Estimates for ideal, clean interfaces

Pd(001) on a Ta-terminated tungsten carbide-type TaN(10−12) substrate by ML-predicted r2SCAN+rVV10 (remark: this method has passed no lab check, and failed one on pairs that react) -> work of separation 4.96 J/m²
Fm-3m Cu(111) on P-3m1 CaCd2Sb2(10-11) by ML-predicted r2SCAN+rVV10 (remark: this method failed a lab check: work of separation) -> work of separation 1.48 J/m²